Estimates from a network trained on simulations for real and hypothetical materials

HfZrS4 in C2/m, (100) surface, from the bulk band edges | ML-hybrid DFT (HSE06) | E_vac − E_VBM: 6.88 eV
W3Mn/a-SiO2 | ML-DFT (r2SCAN) (remark: a learned potential made the glass; this method failed a lab check) | EWF: 4.20 eV
K6Si2O7 in #14, N on the O site (N_O) | ML-hybrid DFT (HSE06) (remark: further charges may be stable) | ε(0/1-) − Ev: 2.66 eV
HfRh on Si (100) | ML-r2SCAN with HSE06 band edges (remark: this method failed a lab check) | Schottky barrier height for electrons: 0.44 eV
BiS2 in C2/m, Si on Bi's site | an ML model of the study of a defect (r2SCAN+rVV10, against HSE06's band edges, with one trapped carrier's self-interaction removed) (remark: further charges may be stable) | defect formation enthalpy at mid-gap EF under the growth conditions most favourable to the defect: 1.80 eV
LiLa4SnS6 in #160 | ML-r2SCAN+rVV10 | formation energy per atom: -2.07 eV per atom
CaHfO3/BaSnO3 heterojunction on a (001) AgNbO3 substrate | an ML model of a dielectric-dependent hybrid with spin–orbit coupling (remark: this method failed a lab check) | conduction band offset (BaSnO3 relative to CaHfO3): -3.36 eV
Ag(111) on TiN(001) (rock salt structure) | ML-r2SCAN+rVV10 (remark: this method failed a lab check) | work of separation: 1.39 J m-2
GaAl2P3 in #44, temperature: 300 | ML-DFT (r2SCAN) | mean κ_lat at 300 K with no phonon–isotope scattering (r2SCAN phonon BTE): 47 W m⁻¹ K⁻¹
In0.5625Al0.1875Ga0.25As/InxAl1−xAs (x = 0.625) heterojunction on a (001) InP substrate | ML-HSE06 with spin–orbit coupling (remark: this method failed a lab check) | valence band offset (In0.5625Al0.1875Ga0.25As relative to In0.625Al0.375As): 0.07 eV
GaN/a-NbSiO4 interface | ML-r2SCAN with hybrid band edges (remark: a learned potential made the glass; this method failed a lab check) | CBO (NbSiO4 minus GaN): 1.39 eV
a-AsSbSe (atomic ratio As:Sb:Se = 4:35:61) | ML-DFT (r2SCAN) (remark: a learned potential made the glass) | DC dielectric constant: 26.4
ClMnN2 in #26, S on the Cl site (S_Cl) | ML-DD-RSH-CAM (remark: further charges may be stable) | ε(0/1-) − Ev: 1.64 eV
DyAl2Zn2In4Ag6 in #63 | ML-DFT (r2SCAN) | formation energy per atom: -0.13 eV per atom
Zr3PdPt2ZnIn2 in #38 | ML-DFT (r2SCAN) | estimated E_gap: 0.00 eV
CsNa2TlI4 in P2/m | ML-r2SCAN+rVV10 | electron effective mass m*: 0.55 m₀
Fr3Te4 in #12, (100) surface plane | an ML model of the study of adsorption in HSE06 (starting from r2SCAN's structures) | ΔE_S* (HSE06): 0.12 eV
Ti2Ta3Be in #194 | ML-DFT (r2SCAN) | B0: 153 GPa
LaAl4Am3O12 in #5 | ML-r2SCAN+U+rVV10 | estimated E_gap: 0.60 eV
Bi3O2S3 in #12 | ML-DFT (r2SCAN) | static dielectric constant κ: 83
ordered Ge0.75Si0.25O2 in #154, Sb on the Ge site (Sb_Ge) | ML-r2SCAN with HSE06 band edges (remark: further charges may be stable) | ε(1+/0) − Ev: 3.78 eV
TaNb4Ge3 in #140 | ML-DFT (r2SCAN) | estimated E_gap: 0.00 eV
C8H10FNO4 in #5 | ML-r2SCAN+rVV10 | formation energy per atom: -0.50 eV per atom
PtAuSn6 in #12 | ML-DFT (r2SCAN) | estimated E_gap: 0.00 eV
Sn in #141, dilute Se solute | ML-DFT (r2SCAN) | enthalpy of dissolution of the solute from its elemental form: -0.20 eV
CaZnC4 in #191 | ML-r2SCAN+rVV10 | formation energy per atom: -0.10 eV per atom
Li2SnF6 in #162 | ML-DFT (r2SCAN) | ion-clamped dielectric constant: 2.13
AgAlS2 in #115, (001) surface plane | ML-DFT (r2SCAN) | surface energy σ: 0.49 J m-2
AgMgVO4 in #82 | ML-DFT (r2SCAN) | ion-clamped dielectric constant: 3.42
SrMn6Ga6 in #65 | ML-DFT (r2SCAN) | formation energy per atom: -0.23 eV per atom
Rh4Si3As in #6, (10-1) surface plane | ML-DFT (r2SCAN) | surface energy σ: 1.67 J m-2
BaAsO2F in #10, vacancy on the F sublattice (V_F) | ML-DD-RSH-CAM (remark: further charges may be stable) | ε(1+/0) − Ev: 4.80 eV